Task: estimate the ML-PBEsol result for Hf3Si5 (Fdd2).
Answer: shear modulus 98 GPa

Task: estimate the ML-r2SCAN+rVV10 result for Si6Hg9Se4O6F22 (P2/m).
Answer: estimated band gap 2.76 eV

Task: estimate the ML-r2SCAN result for a ScIr/ZnO(000-1) Schottky contact.
Answer: interface energy -2.10 J/m²

Task: estimate the ML-r2SCAN+D3 result for Te-Ge glass (41 at.% Ge, balance Te) (remark: a learned potential made the glass).
Answer: formation energy 0.05 eV/atom

Q: What does ML-r2SCAN give for ZrMn4Fe8 (I4/mmm)?
A: The estimated band gap is 0.00 eV.

Task: estimate the ML-r2SCAN result for the (0001) surface of Ta4Ge2C3 (P-3m1).
Answer: work function 5.47 eV

Task: estimate the ML-r2SCAN+rVV10 with HSE06 band edges result for the tetragonal TiAl(101)/trigonal CaO2H2(0001) interface (remark: this method failed a lab check).
Answer: electron barrier 2.23 eV

Task: estimate the ML-r2SCAN result for the (10-10) surface of ZrCrAs2 (P-3m1).
Answer: surface energy 1.24 J/m2